Estimates for ideal, clean interfaces

{"formula": "monoclinic HfS3(001) covered by body-centered cubic Mo(110)", "xc": "estimated r2SCAN+rVV10", "remark": "this method failed a lab check: work of separation", "W_sep [J/m2]": 3.04}
{"formula": "Pm-3n W(111) on Pmmn Ag3Sn(100)", "xc": "estimated r2SCAN+rVV10", "W_sep [J/m2]": 3.28}
{"formula": "monoclinic SrAl4O7(001) covered by D03 LaMg3(110)", "xc": "estimated r2SCAN+rVV10", "remark": "this method failed a lab check: work of separation", "W_sep [J/m2]": 1.62}
{"formula": "rhombohedral As(0001) covered by hexagonal Cd(0001)", "xc": "estimated r2SCAN+rVV10", "W_sep [J/m2]": 0.56}